Surrogate-model predictions for materials that may not exist:

According to ML-r²SCAN, Ag2MgO4Si in I-4 has an ionic permittivity of 5.4. At the ML-r2SCAN and r2SCAN+rVV10 level, AlAsS3 in Cmc21 shows an ionic permittivity of 23.1. At the ML-r²SCAN level, Cu4HfS4 in I-42m shows an ionic permittivity of 1.34. At the ML-r²SCAN level, Ca5B4O10F2 in C2/c shows an ionic permittivity of 7.5. According to ML-r²SCAN, O6Pb4Ti in Cc has an ionic permittivity of 16.4. At the ML-r2SCAN and r2SCAN+rVV10 level, DyRbTe3Zn in Cmcm shows an ionic permittivity of 5.6. According to ML-r2SCAN and r2SCAN+rVV10, Ca4HgMgS6 in I41md has an ionic permittivity of 15.2. At the ML-r²SCAN level, Sr3LiScGa6O14 in P-3m1 shows an ionic permittivity of 11.1. According to ML-r²SCAN, N2O4SiSm2Ti in P-1 has an ionic permittivity of 21.4. According to ML-r²SCAN, cupric dichromate in P21 has an ionic permittivity of 3.56. According to ML-r2SCAN+U and HSE06, MgNd2O6Zr in P21/c has an ionic permittivity of 17.3. At the ML-r²SCAN level, Cr(NaF4)2 in P31m shows an ionic permittivity of 3.83.